Crystal  Space group  Functional  Estimated band-gap energy [eV]
Cu20Fe2O13  R-3m  ML-r²SCAN+U  1.02